Calculated results with some random noise added

When N_O-N_O in ferroelectric orthorhombic HfO2 is calculated with approximate DFT-HSE06, the (+3/+2) thermodynamic transition level above the valence band edge is 2.16 eV.
When Sn_Ga-N_i in wurtzite GaN is calculated with approximate DFT-HSE06, the (+1/0) thermodynamic transition level above the valence band edge is 1.88 eV.